# Estimates from a network trained on simulations for real and hypothetical materials (not first-principles results)

ML-r2SCAN meta-GGA run on stack with a mixed oxide of ytterbium (75%) and molybdenum (25%) between amorphous SiO2 and amorphous HfO2 (remark: a learned potential made the glass; this method failed a lab check; the HfO2 is largely crystalline) finished: gate threshold voltage shift = -0.145 V
ML-RPBE run on monoclinic Ca2Ni5B4(20-1) surface (C2/m, no. 12) finished: RPBE-calculated adsorption energy E_ads for OH = -1.61 eV
ML-r2SCAN meta-GGA run on orthorhombic PaCr2B6(010) surface (Immm, no. 71) finished: specific surface energy = 3.02 J/m²
an ML model of the study of adsorption in HSE06 (starting from r2SCAN's structures) run on Ga5Ge2 (P4/mmm), (103) surface finished: HSE06-calculated hydrogen adsorption energy ΔE_H = 0.20 eV
ML-r2SCAN+U run on rhombohedral MnFe2SnO6 (R3, no. 146), at T = 300 K finished: isotopically pure κ_ph = 8.8 W/mK
ML-r2SCAN meta-GGA run on orthorhombic La2Pd2SiN (Immm, no. 71) finished: ω_p = 3.31 eV
ML-r2SCAN+U run on monoclinic LaBi3Fe4O12 (Pm, no. 6) finished: heat of formation = -1.85 eV/atom
ML-r2SCAN+rVV10 with HSE06 band edges run on TiTe2–single-layer TiS3 interface (remark: this method failed a lab check) finished: electron barrier height = 0.41 eV
ML-r2SCAN meta-GGA run on FrInP2S7 (C2) finished: electronic part of the relative permittivity at the r²SCAN level = 4.59
ML-HSE06 hybrid DFT run on tetragonal Rb2Yb2SbP (P4mm, no. 99) finished: predicted energy band gap = 1.62 eV
ML-r2SCAN with HSE06 band edges run on ErBi/N-terminated diamond(001) (remark: this method failed a lab check; 4f levels left out) finished: electron barrier height = 3.42 eV
ML-r2SCAN meta-GGA run on orthorhombic YRhGa (Pnma, no. 62) finished: ρ(300 K) = 48 uOhm cm
ML-r2SCAN with HSE06 band edges run on Hf3Rh5/diamond(001) (remark: this method failed a lab check) finished: electron barrier height = 4.32 eV
ML-r2SCAN meta-GGA run on triclinic Ta2Al(11-1) surface (P-1, no. 2) finished: specific surface energy = 2.53 J/m²
ML-HSE06 hybrid DFT run on monoclinic AuGeAs (C2, no. 5), C incorporated on the As sublattice (C_As) (remark: further charges may be stable) finished: (1+/0) CTL above the VBM = 0.01 eV
ML-r2SCAN meta-GGA run on tetragonal Zr5In3Ga2Cu10Se20 (I-4, no. 82) finished: heat of formation = -0.75 eV/atom
ML-HSE06 hybrid DFT run on Mn3Cu3(PO4)4 (C2/c) finished: electronic dielectric constant = 3.30
ML-HSE06 hybrid DFT run on Ba24Sc7InP8 (C2/m) finished: predicted energy band gap = 0.00 eV
ML-r2SCAN+rVV10 run on amorphous Hf27.7Al3Zr3O66.2 (remark: a learned potential made the glass) finished: density = 8.74 g cm⁻³
ML-HSE06 hybrid DFT run on LaY7O12 (C2/c), Cl on O's site (remark: further charges may be stable) finished: (1+/0) CTL above the VBM = 4.67 eV
ML-r2SCAN meta-GGA run on orthorhombic Ca2Os9Zn3 (C222, no. 21), Os and Zn on each other's sites, charge: 0 finished: close anti-site pair energy = 0.36 eV
ML-r2SCAN meta-GGA run on tetragonal Hf4GaGe (P4/mcc, no. 124) finished: shear elastic modulus = 91 GPa
ML-r2SCAN+rVV10 run on amorphous Si23.5P5.4Al3Mg1.7O66.5 (remark: a learned potential made the glass) finished: formation energy relative to the pure elements = -2.87 eV/atom
ML-r2SCAN meta-GGA run on Ti2AlN/GaSb(001) finished: γ_int = -0.01 J/m²